Compound; Space group; System; Method; Mean electron effective mass [m_e]
CsScH2P2O8; P21/c; -; ML-DFT-r2SCAN; 12.2
K2NaBe6H6N3; P-3m1; -; ML-DFT-r2SCAN; 0.64
HfTl2I2Cl4; C2/m; -; ML-r2SCAN+rVV10; 1.64
La2Ba3O6; P-3m1; -; ML-DFT-r2SCAN; 0.84
C8H6FI; P1; -; ML-r2SCAN+rVV10; 4.0
Na2Rb2Sb2O5; Cm; -; ML-DFT-r2SCAN; 1.36
Ni3Ca9B4N12; P4/mmm; -; ML-DFT-r2SCAN; 0.94
InAlCa3O6; R-3c; -; ML-r2SCAN+U; 0.43
CsAgNpTe3; Cmcm; -; ML-r2SCAN+rVV10; 4.2
C8H8BrN3O2S; P-1; -; ML-r2SCAN+rVV10; 6.8
Li2MgMn2O6; P-4m2; -; ML-r2SCAN+U; 1.31
Si13H14ClN3O2; Cmm2; -; ML-r2SCAN+rVV10; 2.11
BiTaLi5BaO8; P-1; -; ML-DFT-r2SCAN; 1.43
ZnCdHg2Te4; I-4; carriers: both; ML-HSE06 with spin-orbit coupling where it matters, over all directions; 0.058
ULa2Tl3S6; C2/m; -; ML-DFT-r2SCAN; 1.50
Ba2S4O4N4; P-1; -; ML-DFT-r2SCAN; 3.6